Estimates, from a fitted model

Columns: ML-estimated bulk modulus B [GPa]; ML-estimated volume per atom [Å³ per atom]
ScInPd2 | 123, 17.22
calcium dioxide | 109, 12.15
TiC0.83N0.17 | 247, 10.38
Sr3Cr2(SiS4)3 | 46.5, 22.3
GdYbO3 [C2/m] | 149, 13.78
SbV4S8 | 63, 18.16
cubic Ga22Lu [Fd-3m, #227] | 67, 18.55
Gd2Zn8Si4H4O21 | 103, 11.42
TiP2Pd5Pt5 | 213, 14.54
Eu2VErO6 | 152, 12.97
tetragonal SrDy2Y2O7 [I4/mmm, #139] | 137, 14.39
CuMg(SeO4)2 | 52, 12.58
tetragonal LuPt3C [P4mm, #99] | 199, 14.99
BaMg9Fe2 | 43.1, 22.7
cubic IrO6 [Pm-3m, #221] | 20.9, 14.59
CsHgBrO | 19.0, 31.3
AlSiSe3 | 38.9, 23.2
CaF6Hf | 44.6, 18.38
YGaI | 31.2, 28.4
MnAl2 | 97, 14.20
Li2MgC | 61, 11.78
Cs(FeSb3)4 | 81, 23.7
In5IrSr | 65, 24.1
Zr2Sc3P | 86, 21.5
cubic CeO6 [Pm-3m, #221] | 30.8, 15.53
Ga3Te4 | 29.7, 30.9
Ga2CdTe2Se2 | 37.0, 28.3
SrNi3Sn4O12 | 191, 11.23
CaNi0.24Pd3C0.08 | 125, 16.59
monoclinic La4Se3N2 [C2/c, #15] | 65, 24.9
CaIrMnO6 [P312] | 97, 12.24
SrGd2Al2Se0.1O6.9 | 174, 11.60